Within ML-r2SCAN with HSE06 band edges, N on O's site in BaMgTe2O7 (Ama2) (remark: further charges may be stable) is found to have a (−/0) charge transition level above the VBM of 2.1 eV. Within ML-r2SCAN with HSE06's shift, amorphous Lu61Li23P16 oxide (remark: a learned potential made the glass; this method failed a lab check) is found to have an estimated band gap energy by the Tauc method of 5.5 eV. Within ML-r2SCAN+rVV10, a-Hf0.64La0.18Al0.18O1.82 (remark: a learned potential made the glass) is found to have a ΔE_form of -3.7 eV atom⁻¹. Within ML-r2SCAN meta-GGA, the indium–tellurium anti-site defect pair in AgMgInTe3 (Cm, monoclinic) (charge: 0) is found to have an energy cost of swapping two nearby atoms of 3.1 eV.